Machine-learning estimates, not calculations

When the Be_Al-La_Al complex in α-Al2O3 is calculated with ML-estimated HSE06 (remark: shallow levels aren't counted), the ε(+2/+1) referenced to the valence band edge is 0.51 eV.
We ran ML-predicted HSE06 on a complex of the Hf_i defect and a single Li atom replacing Hf at nearest-neighbour separation in monoclinic HfO2 in P21/c (remark: shallow levels aren't counted) and found that its -1/-2 level, VBM-referenced is 5.37 eV.